Machine-learning estimates, not calculations

RuAl(110) coating on WO3(001) / ML-predicted r2SCAN+rVV10 (remark: this method failed a lab check: a work of adhesion's change between two substrates) / W_sep 1.13 J/m2
hexagonal WS2(0001)/trigonal MgI2(0001) / ML-predicted r2SCAN+rVV10 / W_sep 0.24 J/m2